* K4La6Mg2Nb3 (P4/mbm, #127): ML-DFT (r2SCAN) B 19 GPa
* MgNbGa (P4/nmm, #129): ML-DFT (r2SCAN) elastic constant C11 140 GPa
* K3MgRu2O6 (P-1, #2): ML-r2SCAN shifted to the HSE06 gap birefringence Δn at 589 nm 1.28
* Ni4MnO5 (C2/m, #12): ML-r2SCAN+U vibrational Helmholtz energy A_vib at 50 K 58.7 meV/atom